1L PdSe2 contacted by TiSe2 was studied in ML-r2SCAN+rVV10 with HSE06 band edges (remark: this method failed a lab check), where its Φ_Bn equals 1.6 eV.
Within ML-r2SCAN, P in Ru at 650 K is found to have a Gibbs energy of GB segregation of -1.4 eV.
Within ML-HSE06, a N-on-O substitution (N_O) in MgSeO3 (magnesium selenite) (Pnma) (remark: further charges may be stable) is found to have a transition level ε(0/1−) measured from the VBM of 2.1 eV.
Within ML-r2SCAN+rVV10, non-crystalline 85.1SiO2–12.1B2O3–2.9Al2O3 (mol%) (remark: a learned potential made the glass) is found to have a formation energy E_f of -2.9 eV atom⁻¹.
Within ML-r2SCAN, BeGeO2Cl2 (I-42d) is found to have a predicted E_gap of 5.0 eV.
Within ML-r2SCAN+rVV10 with HSE06 band edges, monoclinic Al2O3 (100) on top of RuAl2 (111) is found to have a valence band lineup (Al2O3 measured from RuAl2) of -5.0 eV.
Within ML-r2SCAN on a learned potential's paths, v_Cd migration in CdMg6O7 (R-3m) (ion charge: 2, path: the easiest) is found to have an activation barrier for hopping of 1.4 eV.
an amorphous SiO2/HfO2 gate stack with 50% P–50% Sc oxide dipole layer was studied in ML-r2SCAN (remark: a learned potential made the glass; this method failed a lab check; the HfO2 is largely crystalline), where its ΔV_T equals -0.28 V.
Within ML-r2SCAN+rVV10, monolayer WSe2 on VN(100) is found to have a work of separation without relaxation of 0.5 J/m².
a (30-32)-oriented PbPdZn surface (P-62m) was studied in ML-r2SCAN, where its surface formation energy equals 0.6 J/m².
Within ML-r2SCAN, the (100) surface of K3InS3 (P21/c) is found to have an IP of 4.2 eV.
1L ZrSe2 contacted by Zn (10-10) was studied in ML-r2SCAN+rVV10, where its work of separation without relaxation equals 0.5 J/m².